Surrogate-model predictions

{"compound": "Cmcm HfTe5(010) on P6/mmm YSi2(11-20)", "method": "ML-predicted r2SCAN+rVV10", "work of separation [J/m²]": 0.45}
{"compound": "C2/m Sr2Ru3O10(10-1) on P4/mmm FePd(001)", "method": "ML-predicted r2SCAN+rVV10", "work of separation [J/m²]": 5.11}
{"compound": "P4/mmm MnPt(001) on Fm-3m Au(111)", "method": "ML-predicted r2SCAN+rVV10", "work of separation [J/m²]": 3.35}
{"compound": "orthorhombic CaNb₂O₄(100) on top of orthorhombic Sr₃Sn₂O₇(100)", "method": "ML-predicted r2SCAN+rVV10", "work of separation [J/m²]": 0.91}
{"compound": "tetragonal TiAl₃(001) on top of hexagonal Zr(0001)", "method": "ML-predicted r2SCAN+rVV10", "work of separation [J/m²]": 3.96}
{"compound": "cubic YbHg(111) on top of hexagonal MgB₂(101̄1)", "method": "ML-predicted r2SCAN+rVV10", "work of separation [J/m²]": 2.01}
{"compound": "cubic LaPd₃(110) on top of monoclinic SrBi₂O₄(100)", "method": "ML-predicted r2SCAN+rVV10", "remark": "this method failed a lab check: work of separation", "work of separation [J/m²]": 1.23}
{"compound": "α-Pt₂Si(101) on top of rhombohedral PtTe(0001)", "method": "ML-predicted r2SCAN+rVV10", "work of separation [J/m²]": 1.85}
{"compound": "cubic TiC(100) on top of TaN(101̄0) (P6̄2m)", "method": "ML-predicted r2SCAN+rVV10", "work of separation [J/m²]": 2.79}
{"compound": "chalcopyrite AgAlTe₂(110) on top of trigonal MgI₂(0001)", "method": "ML-predicted r2SCAN+rVV10", "work of separation [J/m²]": 0.16}
{"compound": "trigonal Ta₂C(0001) on top of MoSi2-type TaNi₂(110)", "method": "ML-predicted r2SCAN+rVV10", "work of separation [J/m²]": 5.26}
{"compound": "fcc Ni(111) on top of rhombohedral RbNdSe₂(101̄1)", "method": "ML-predicted r2SCAN+rVV10", "remark": "this method failed a lab check: work of separation", "work of separation [J/m²]": 1.02}
{"compound": "tetragonal Cr₅B₃(101) on top of cubic CoSi₂(110)", "method": "ML-predicted r2SCAN+rVV10", "work of separation [J/m²]": 4.6}
{"compound": "cubic MgAu(111) on top of trigonal NiTe₂(0001)", "method": "ML-predicted r2SCAN+rVV10", "work of separation [J/m²]": 1.04}
{"compound": "AlB2-type YSi₂(101̄0) on top of cubic ZrRh₃(110)", "method": "ML-predicted r2SCAN+rVV10", "work of separation [J/m²]": 4.52}
{"compound": "F-43m BeSe(110) on Fm-3m Mg2Ge(110)", "method": "ML-predicted r2SCAN+rVV10", "work of separation [J/m²]": 0.44}